# Estimates from a network trained on simulations for real and hypothetical materials

We ran an ML model of a dielectric-dependent hybrid + SOC on the junction between SrZr0.75Ge0.25O3 and La0.5Y0.5ScO3, strained to SrZr0.25Ti0.75O3 (001) (remark: this method failed a lab check) and found that its valence band step from the second layer to the first layer is -0.53 eV.

We ran ML-r2SCAN meta-GGA on U9AsN16 (space group P-6m2) (remark: without LO-TO splitting) and found that its maximum zone-center phonon frequency (no LO-TO splitting) is 701 cm-1.

When CeAuO2 (space group R-3m) is calculated with ML-r2SCAN meta-GGA, the shear modulus is 24.4 GPa.

We ran ML-r2SCAN+rVV10 on La0.46Nb0.42Sn0.12O1.98 glass (remark: a learned potential made the glass) and found that its formation energy is -3.21 eV atom⁻¹.

We ran an ML model of a dielectric-dependent hybrid + SOC on SrZrO3/YGa0.75Lu0.25O3 on SrSnO3(001) (remark: this method failed a lab check) and found that its conduction band step from the first layer to the second layer is 0.47 eV.

When amorphous In61Si31Al8 oxide is calculated with ML-r2SCAN+rVV10 (remark: a learned potential made the glass), the formation energy is -2.29 eV atom⁻¹.

We ran ML-r2SCAN meta-GGA on Y5S8 (space group C2/m) and found that its mean linear CTE at room temperature is 9.6 ×10⁻⁶ K⁻¹.

We ran ML-r2SCAN meta-GGA on the (111) surface of MgTi2Ni2 (space group P4/mbm) and found that its γ_surf is 1.92 J m-2.

We ran ML-r2SCAN meta-GGA on paired Mo-on-Ru and Ru-on-Mo antisites in VMo3Ru3Rh (space group P6_3mc) (charge: 0) and found that its defect formation energy E_form of a closely spaced antisite pair is -0.09 eV.

When the (110) surface of C20H32CdN4O6S2 (space group P-1) (from the bulk band edges) is calculated with ML-r2SCAN+rVV10, the ionization energy is 5.83 eV.

We ran ML-r2SCAN meta-GGA on the (11-20) surface of Ti5CaSb3 (space group P63/mcm) and found that its γ_surf is 1.17 J m-2.

When the (100) surface of YInS3 (space group Ama2) (from the bulk band edges) is calculated with ML-r2SCAN+rVV10, the ionization energy is 6.40 eV.